# ML estimates for real and hypothetical materials (not simulated directly)

With an ML model of a dielectric-dependent hybrid + spin-orbit coupling, we obtain for the PbZrxSn1−xO3 (x = 0.5)/Ca0.5Pb0.5Zr0.5Hf0.5O3 heterojunction, coherently strained to (001)-oriented SrTiO3 (remark: this method failed a lab check) a CBM of the second layer relative to the first layer of 1.75 eV. With ML-r²SCAN, we obtain for intermetallic AgRhAu6 (Fm-3, no. 202) a B0 of 159 GPa. Calculations on a-SiO2/(Ag,Zr)Ox/a-HfO2 (interlayer with Ag:Zr = 50:50 and 3.6×10¹⁴ cations cm⁻²) with ML-r²SCAN (remark: a learned potential made the glass; this method failed a lab check; the HfO2 is largely crystalline) yield a threshold voltage shift of -0.677 V. With an ML model of the study of adsorption in HSE06+D4 (starting from r2SCAN's structures), we obtain for a (10-17)-oriented Cd3ClF5 surface (R-3m, no. 166) a H adsorption energy (HSE06+D4) of 0.59 eV. Calculations on Zr4Ni2O (Fd-3m) with ML-r²SCAN yield a ρ(300 K) of 168 uOhm cm. With an ML model of the study of adsorption in HSE06 (starting from r2SCAN's structures), we obtain for a (310)-oriented Al4Sb3N surface (P-43m, no. 215) an E_ads(O) from HSE06 of -1.04 eV. With ML-r2SCAN+rVV10, we obtain for C2H6NO4CsS2 (P1, no. 1) an effective hole mass of 11.0 m₀. With ML-r2SCAN+rVV10, we obtain for the CuI2 homobilayer (remark: this method failed a lab check) a separation energy per unit area of 0.241 J/m^2. Calculations on WN/3C-SiC(001) with ML-r²SCAN yield an interfacial energy of -0.63 J/m^2. Calculations on In27.9Al6W3.8O62.3 glass with ML-r2SCAN+rVV10 (remark: a learned potential made the glass) yield a density of 6.49 g/cm3. With ML-r²SCAN, we obtain for a single iridium impurity atom in Zr (P6/mmm, no. 191) an E_sol relative to the pure solute element of -0.76 eV. With ML-RPBE, we obtain for the (100) surface plane of InN (indium nitride) (Fm-3m, no. 225) a DFT (RPBE) adsorption energy for H* of -0.47 eV. With ML-r2SCAN, quasi-harmonic to first order, we obtain for intermetallic Ag3Ga (P63/mmc, no. 194) a r2SCAN-calculated average linear thermal expansivity at room temperature of 22.5 10⁻⁶/K. Calculations on La8Ru2In (C2/m) with ML-r²SCAN yield a shear modulus G of 13.9 GPa. With ML-r2SCAN+rVV10, we obtain for Mg4Cd3SnSe7 (magnesium cadmium tin selenide) (P4/ncc, no. 130) an estimated electronic band gap of 0.31 eV. Calculations on tetragonal tungsten bronze Ba3ZrTa4O15 with an ML model of an optimally tuned hybrid with spin-orbit coupling yield an estimated electronic band gap of 4.28 eV.